Neural-network predictions for possibly hypothetical materials (not calculations).

Formula & Space group & Functional & Splitting of the top two valence bands [eV] \\
\hline
orthorhombic NaRuSnO4 & Imma & ML-r2SCAN & 0.014 \\